Estimates, from a fitted model

# ML-estimated Debye temperature [kelvins]; ML-estimated thermal conductivity [W/(m K)]; ML-estimated polycrystalline shear modulus [gigapascals]; ML-estimated enthalpy of formation from the elements [eV per atom]; ML-estimated melting temperature T_m [K]
AsCoBiO is 220, 10.9, 34.0, -0.67, 1100
Li<sub>0.06</sub>Cu<sub>0.94</sub>Te<sub>2</sub> is 200, 8.6, 19.9, -0.10, 810
CuLaOP is 350, 2.85, 52, -2.01, 1800
Ag<sub>2</sub>InZr is 230, 32.5, 37.0, -0.26, 1400
HoTa2AlTlRu4 is 280, 15.0, 76, -0.44, 1800
BaRh₃C (Pm3̄m) is 250, 10.2, 50, -0.21, 1600
PdGe2P3 is 380, 7.4, 47.7, -0.25, 1000
Ba<sub>4</sub>O<sub>12</sub>PtTi<sub>3</sub> is 380, 1.64, 62, -3.03, 1800
AlZn<sub>16</sub> is 330, 63, 39.4, -0.06, 750
DyHfSb (F-43m) is 210, 9.7, 39.4, -0.86, 2300
BaNdNiO<sub>4</sub> is 350, 3.01, 57, -2.67, 1800
Au<sub>0.65</sub>Pd<sub>0.35</sub>S<sub>2</sub> is 220, 8.3, 20.8, -0.11, 920
C<sub>3</sub>Rh<sub>7</sub> is 380, 18.0, 86, 0.01, 1600
Al<sub>2</sub>IrPd<sub>5</sub> is 320, 32.8, 71, -0.63, 1700
NdPtGe is 240, 6.2, 38.8, -1.12, 1800
GeLi<sub>2</sub>Mg is 460, 3.43, 35.5, -0.42, 1200
Ba<sub>2</sub>YNi<sub>0.3</sub>Cu<sub>3.7</sub>O<sub>8</sub> (Cmmm) is 350, 2.95, 45.4, -1.95, 1500
CsGaHO<sub>9</sub>TlV<sub>2</sub> is 310, 1.38, 26.7, -2.00, 1100
LaMgAgP2 is 320, 2.10, 39.2, -0.97, 1500
CoSc<sub>2</sub>Se<sub>4</sub> is 270, 2.17, 28.8, -1.43, 1600
Ba<sub>3</sub>Co<sub>4</sub>Sn<sub>13</sub> is 230, 5.8, 32.5, -0.36, 1000
Ho2Ti1.85Zr0.15O7 is 520, 1.79, 100, -3.66, 2100
La0.19Gd0.81 is 160, 7.0, 19.9, -0.08, 1400
Mg<sub>3</sub>Pb<sub>4</sub>Zn<sub>2</sub> is 160, 23.1, 15.9, -0.10, 650
P<sub>11</sub>PrTa<sub>3</sub> is 440, 5.4, 84, -0.69, 1600
Lu1 Sb2 V2 is 250, 4.05, 39.7, -0.50, 1700
Na6Cd5Tb4Ge7 is 270, 3.76, 32.4, -0.45, 1200
AlTe (I4/mcm) is 210, 3.60, 18.0, -0.50, 1200
LuNi<sub>0.612</sub>Pt<sub>0.068</sub>Si<sub>3.13</sub> is 460, 20.8, 74, -0.57, 1600
LuSi<sub>3</sub> is 410, 24.0, 60, -0.38, 1400
I<sub>5</sub>Sb is 99, 0.486, 5.2, -0.17, 420
Cu<sub>3</sub>O<sub>9</sub>Ta<sub>2</sub>Zn is 360, 2.33, 47.0, -2.00, 1600